{"formula": "amorphous As76Hf20Ti4 oxide", "xc": "ML-r²SCAN+rVV10", "remark": "a learned potential made the glass", "Young's modulus (Y) [GPa]": 56}
{"formula": "Zr₀.₆₁Ge₀.₃₉O₂ glass", "xc": "ML-r²SCAN+rVV10", "remark": "a learned potential made the glass", "Young's modulus (Y) [GPa]": 108}
{"formula": "amorphous Hf80S20 oxide", "xc": "ML-r²SCAN+rVV10", "remark": "a learned potential made the glass", "Young's modulus (Y) [GPa]": 116}
{"formula": "Te₀.₅₁Al₀.₄₁Ta₀.₀₈O₁.₈₃₅ glass", "xc": "ML-r²SCAN+rVV10", "remark": "a learned potential made the glass", "Young's modulus (Y) [GPa]": 66}
{"formula": "Ta₀.₆₆Mg₀.₃₁Si₀.₀₃O₂.₀₂ glass", "xc": "ML-r²SCAN+rVV10", "remark": "a learned potential made the glass", "Young's modulus (Y) [GPa]": 101}
{"formula": "amorphous Zr34Te54Se12", "xc": "ML-r²SCAN+rVV10", "remark": "a learned potential made the glass", "Young's modulus (Y) [GPa]": 35}
{"formula": "Sb₃₆Se₅₃Te₁₁ glass", "xc": "ML-r²SCAN+rVV10", "remark": "a learned potential made the glass", "Young's modulus (Y) [GPa]": 20}
{"formula": "Si₀.₈₁N₀.₁₆B₀.₀₃ glass (mass density 2.387 g cm⁻³)", "xc": "ML-r²SCAN+rVV10", "remark": "a learned potential made the glass", "Young's modulus (Y) [GPa]": 128}
{"formula": "Fe₅₇P₁₈Si₂₅ glass", "xc": "ML-DFT (r2SCAN)", "remark": "a learned potential made the glass; the modulus is about 15% above a fully relaxed glass's", "Young's modulus (Y) [GPa]": 170}
{"formula": "C₄₅Ti₅₅ glass (mass density 2.292 g cm⁻³)", "xc": "ML-r²SCAN+rVV10", "remark": "a learned potential made the glass", "Young's modulus (Y) [GPa]": 215}
{"formula": "amorphous Si42Ga37Be21 oxide", "xc": "ML-r²SCAN+rVV10", "remark": "a learned potential made the glass", "Young's modulus (Y) [GPa]": 77}
{"formula": "Ta₀.₆₉Si₀.₂₂Hf₀.₀₉O₂.₃₄₅ glass", "xc": "ML-r²SCAN+rVV10", "remark": "a learned potential made the glass", "Young's modulus (Y) [GPa]": 86}
{"formula": "non-crystalline B₁₅Fe₆₉Si₁₆", "xc": "ML-DFT (r2SCAN)", "remark": "a learned potential made the glass; the modulus is about 15% above a fully relaxed glass's", "Young's modulus (Y) [GPa]": 173}
{"formula": "amorphous Ga82Te9W9", "xc": "ML-DFT (r2SCAN)", "remark": "a learned potential made the glass; the modulus is about 15% above a fully relaxed glass's", "Young's modulus (Y) [GPa]": 74}
{"formula": "HfYOxNy glass (Hf:Y = 73:27, O:N = 40:60)", "xc": "ML-r²SCAN+rVV10", "remark": "a learned potential made the glass", "Young's modulus (Y) [GPa]": 145}
{"formula": "Al₇₈N₆P₁₆ glass", "xc": "ML-DFT (r2SCAN)", "remark": "a learned potential made the glass; the modulus is about 15% above a fully relaxed glass's", "Young's modulus (Y) [GPa]": 94}
{"formula": "Ge₂₂S₆₂Se₁₆ glass", "xc": "ML-r²SCAN+rVV10", "remark": "a learned potential made the glass", "Young's modulus (Y) [GPa]": 12}
{"formula": "amorphous Si44B37La19 oxide", "xc": "ML-r²SCAN+rVV10", "remark": "a learned potential made the glass", "Young's modulus (Y) [GPa]": 55}
{"formula": "amorphous Ge36As6Se58", "xc": "ML-r²SCAN+rVV10", "remark": "a learned potential made the glass", "Young's modulus (Y) [GPa]": 21}
{"formula": "As₄₂Ge₃₅Sr₂₃ glass", "xc": "ML-r²SCAN+rVV10", "remark": "a learned potential made the glass", "Young's modulus (Y) [GPa]": 42}
{"formula": "Te₀.₅La₀.₃₉Sr₀.₁₁O₁.₆₉₅ glass", "xc": "ML-r²SCAN+rVV10", "remark": "a learned potential made the glass", "Young's modulus (Y) [GPa]": 48}
{"formula": "Se₅₃Te₂₅Y₂₂ glass", "xc": "ML-r²SCAN+rVV10", "remark": "a learned potential made the glass", "Young's modulus (Y) [GPa]": 29}
{"formula": "Co₃₄Sb₂₄Si₄₂ glass", "xc": "ML-DFT (r2SCAN)", "remark": "a learned potential made the glass; the modulus is about 15% above a fully relaxed glass's", "Young's modulus (Y) [GPa]": 92}
{"formula": "Hf₀.₄₇Zr₀.₁₈Ti₀.₁₈Lu₀.₁₇O₁.₉₁₅ glass", "xc": "ML-r²SCAN+rVV10", "remark": "a learned potential made the glass", "Young's modulus (Y) [GPa]": 137}